Machine-learning estimates, not calculations

{"formula": "bulk 2H-tungsten diselenide", "sg": "P6₃/mmc", "case": "P hopping between interstitial positions, 1+ charge state", "xc": "ML-estimated r2SCAN", "migration barrier [eV]": 1}
{"formula": "α-gallium(III) nitride", "case": "complex formed by Cl at the N position and Ge at the Ga position", "xc": "ML-estimated HSE06", "complex binding energy (energy released on pairing) for Cl_N× + Ge_Ga• → (Cl_N-Ge_Ga)• [eV]": 0.55}
{"formula": "B4 zinc(II) oxide", "case": "complex formed by Al at the Zn position and C at the O position", "xc": "estimated HSE06", "remark": "shallow levels aren't counted", "(+/0) charge transition level above the VBM [eV]": 1.19}
{"formula": "cubic yttrium(III) oxide", "case": "complex formed by Be at the Y position and interstitial Be", "xc": "surrogate HSE06", "remark": "shallow levels aren't counted", "(-/2-) charge transition level above the VBM [eV]": 5.49}
{"formula": "α-quartz silicon dioxide", "sg": "P3₂21", "case": "Se hopping between interstitial positions, 2- charge state", "xc": "surrogate r2SCAN", "migration barrier [eV]": 0.63}
{"formula": "rhombohedral lanthanum aluminum oxide", "sg": "R-3c", "case": "complex formed by Be at the Al position and F at the O position", "xc": "ML-HSE06", "remark": "shallow levels aren't counted", "(+/0) charge transition level above the VBM [eV]": 0.51}
{"formula": "Rh", "sg": "Fm-3m", "case": "Ag migration by the vacancy mechanism, fcc, on Rh's site, paired with a vacancy of Rh", "xc": "ML-r2SCAN", "migration barrier [eV]": 1.81}
{"formula": "hafnon (hafnium orthosilicate)", "case": "complex formed by S at the O position and Sn at the Hf position", "xc": "ML-predicted HSE06", "complex binding energy (energy released on pairing) for S_O× + Sn_Hf× → (S_O-Sn_Hf)× [eV]": 0.63}
{"formula": "β-gallia", "sg": "C2/m", "case": "complex formed by C at the O position and interstitial vanadium", "xc": "surrogate HSE06", "complex binding energy (energy released on pairing) for C_O• + vanadiumᵢ•• → (C_O-vanadiumᵢ)••• [eV]": 0.8}
{"formula": "BeO", "sg": "P63mc", "case": "Lu migration by the interstitial mechanism, wurtzite, charge +3", "xc": "surrogate HSE06", "migration barrier [eV]": 2.34}
{"formula": "alpha-stannous oxide", "case": "complex formed by Al at the Sn position and K at the Sn position", "xc": "estimated HSE06", "complex binding energy (energy released on pairing) for Al_Sn′ + K_Sn′ → (Al_Sn-K_Sn)′′ [eV]": -0.01}
{"formula": "boron nitride", "sg": "F-43m", "case": "complex formed by Br at the N position and Li at the B position", "xc": "ML-predicted HSE06", "remark": "shallow levels aren't counted", "(+/0) charge transition level above the VBM [eV]": 1.2}
{"formula": "IGZO", "sg": "P2/m", "case": "complex formed by La at the In position and an In self-interstitial, an ordered alloy", "xc": "estimated HSE06", "remark": "shallow levels aren't counted", "(3+/+) charge transition level above the VBM [eV]": 2.55}
{"formula": "bixbyite In2O3", "sg": "Ia-3", "case": "Te on O's site next to a vacancy of O", "xc": "surrogate HSE06", "complex binding energy (energy released on pairing) for Te_O•••••• + V_O•• → (Te_O-V_O)•••••••• [eV]": -2.34}
{"formula": "α-Al2O3", "sg": "R-3c", "case": "Na on Al's site next to Ti on Al's site", "xc": "ML-HSE06", "remark": "shallow levels aren't counted", "(0/-) charge transition level below the CBM [eV]": 7.03}
{"formula": "cubic diamond (carbon)", "case": "complex formed by substitutional B and substitutional Si", "xc": "surrogate HSE06", "remark": "shallow levels aren't counted", "donor ionization energy (+/0) [eV]": 5.01}
{"formula": "monoclinic zirconium oxide", "sg": "P2₁/c", "case": "complex formed by F at the O position and an O self-interstitial", "xc": "ML-HSE06", "complex binding energy (energy released on pairing) for F_O• + Oᵢ× → (F_O-Oᵢ)• [eV]": 0.06}
{"formula": "tetragonal rutile stannic oxide", "case": "complex formed by Al at the Sn position and S at the O position", "xc": "ML-predicted HSE06", "remark": "shallow levels aren't counted", "(5+/3+) charge transition level above the VBM [eV]": 0.99}
{"formula": "4H-silicon carbide", "case": "complex formed by Cl at the C position and Pt at the Si position", "xc": "ML-HSE06", "remark": "shallow levels aren't counted", "(-/2-) charge transition level above the VBM [eV]": 2.97}
{"formula": "wurtzite AlN", "sg": "P63mc", "case": "As on N's site next to interstitial Ni", "xc": "estimated HSE06", "remark": "shallow levels aren't counted", "(4+/3+) charge transition level above the VBM [eV]": 0.06}
{"formula": "zinc-blende gallium(III) phosphide", "case": "complex formed by Nb at the Ga position and Zr at the Ga position", "xc": "ML-predicted HSE06", "remark": "shallow levels aren't counted", "(2+/+) charge transition level above the VBM [eV]": 0.69}
{"formula": "diamond cubic silicon", "case": "complex formed by substitutional Ag and substitutional Ag", "xc": "ML-HSE06", "complex binding energy (energy released on pairing) for Ag_Si′ + Ag_Si× → (Ag_Si-Ag_Si)′ [eV]": 1.82}
{"formula": "α-quartz GeO2", "sg": "P3121", "case": "Be on Ge's site next to Hf on Ge's site", "xc": "surrogate HSE06", "complex binding energy (energy released on pairing) for Be_Ge′′ + Hf_Ge× → (Be_Ge-Hf_Ge)′′ [eV]": 0.27}
{"formula": "HZO", "sg": "Pc", "case": "complex formed by Be at the Hf position and Cu at the Zr position, an ordered alloy", "xc": "surrogate HSE06", "remark": "shallow levels aren't counted", "(3-/4-) charge transition level above the VBM [eV]": 2.27}